ML estimates for possibly hypothetical materials

We ran ML-r²SCAN+rVV10 on amorphous B27Mg26Si26P21 oxide (remark: a learned potential made the glass) and found that its Young's modulus is 60 GPa.

When amorphous tantalum-germanium-arsenic-sulfur (5 at.% Ta, 6 at.% Ge, 24 at.% As and 65 at.% S) is calculated with ML-r²SCAN+rVV10 (remark: a learned potential made the glass), the Young's modulus is 15 GPa.